Properties predicted by machine learning for known or invented materials (not simulated directly)

With ML-r²SCAN, we obtain for Cu6PtSe (P4/mmm) a mean ε2 over 800–2500 nm (interband only, no Drude term) of 37.4. With ML-r²SCAN, we obtain for Al6Ag3La2 (P-62m) a mean ε2 over 800–2500 nm (interband only, no Drude term) of 35.8.